{"compound": "FrLaZnSe3", "space_group": "Cmcm", "method": "ML-DFT-r2SCAN", "r2SCAN band gap without spin-orbit coupling [eV]": 2.60}
{"compound": "Mg2PoSe", "space_group": "I-42d", "system": "at 300 K", "method": "ML-r2SCAN+rVV10", "median heat-carrier speed [km/s]": 1.73}
{"compound": "Sr2Ca6Os", "space_group": "Fm-3m", "method": "ML-DFT-r2SCAN", "B/G ratio": 1.95}
{"compound": "Mn4ScZr", "space_group": "F-43m", "method": "ML-DFT-r2SCAN", "−ε_1/ε_2 at 633 nm": 0.12}
{"compound": "LaO9Ta3", "space_group": "P2_1/m", "method": "ML-r2SCAN shifted to the HSE06 gap", "Abbe value": 30.0}
{"compound": "BaGa4S10SrZn2", "space_group": "Pccn", "method": "ML-r2SCAN shifted to the HSE06 gap", "energy at which direct absorption first reaches 1 per micrometre [eV]": 3.81}
{"compound": "InMnNd3Se7", "space_group": "P6_3", "method": "ML-DFT-r2SCAN", "vibrational zero-point energy [meV atom⁻¹]": 23.2}
{"compound": "Cd2HgSeTe2", "space_group": "Cmc2_1", "method": "ML-r2SCAN+rVV10 and r2SCAN", "highest thickness-shear piezoelectric coupling K² [%]": 1.0}
{"compound": "Cu3O4S4Sc4", "space_group": "I-42m", "method": "ML-DFT-r2SCAN", "mean interband ε″ (800–2500 nm)": 1.4}
{"compound": "CoFePt6Sn", "space_group": "I4mm", "method": "ML-DFT-r2SCAN", "cohesive energy [eV atom⁻¹]": 5.50}
{"compound": "NdRb2S4Tl", "space_group": "P2/m", "method": "ML-r2SCAN+rVV10", "formation enthalpy with spin-orbit coupling [eV atom⁻¹]": -1.43}
{"compound": "F8H2In3K", "space_group": "F-43m", "method": "ML-DFT-HSE06", "magnetization M [μB/atom]": 0.000}